Machine-learning estimates, not calculations

monoclinic HfO₂, defect pair of substitutional indium on the hafnium site and substitutional selenium on the oxygen site (InHf–SeO) by surrogate HSE06 => binding energy (positive if they attract) (Fermi level at mid-gap) 0.56 eV